Machine-learning estimates, not calculations

Compound; Method; Interface separation energy [J m⁻²]
Pm-3m YbIn(100)/Pm-3m ScAl₃(110) stack; ML-r2SCAN+rVV10; 2.15
I4₁/amd YSi₂(001)/Pm-3m TbZn(110) stack; ML-r2SCAN+rVV10; 2.31